However they are worded, all statements below give machine-learned estimates of the named method's results, not calculations or measurements. Some random noise has been added.

When substitutional Se on the Si site and the N_Si substitutional defect in adjacent positions in the SiGe, ordered as zinc blende (the real alloy is random) lattice is treated with ML-estimated HSE06, the neutral-pair binding energy (positive when the pair is more stable than its separate neutral parts) is 1.38 eV.
For one Nb atom in an interstitial position captured by a vacant Cd site in CdTe (F-43m), we find the ML-estimated HSE06 pair binding strength (energy by which the neutral pair lies below its separate neutral constituents) to be 3.7 eV.
The ML-estimated HSE06 pairing energy (isolated neutral defects minus neutral pair, positive if bound) for an extra O atom between lattice sites taken up by a vacancy left by a missing O atom in Si2N2O is about 7.0 eV.
Density functional theory with ML-estimated HSE06 puts the binding energy (cost of moving the two defects far apart, all species neutral) for one Au atom in an interstitial position directly beside an extra Hf atom between lattice sites in Si at 1.32 eV.
Applied to the 1NN complex of Ru occupying one Hf site with Si at a site normally held by O in polar orthorhombic HfO2, ML-estimated HSE06 gives the binding energy (cost of moving the two defects far apart, all species neutral) as 3.95 eV.
At the ML-estimated r2SCAN+rVV10 level, the relaxed adhesion energy (work per area to split the interface, minimized over which surface keeps the impurity) for the Fe(110)/β-NaFeO2-type MgSiN2(100) junction incorporating 10.9 atoms of S per square nanometre (remark: this method failed its lab check) is about 0.6 J/m².
We report the ML-estimated HSE06 pair binding energy (energy of the isolated neutral defects minus that of the neutral pair) for Sr at a site normally held by Ca and the Pt interstitial on neighbouring sites in fluorite CaF2 as about 1.22 eV.
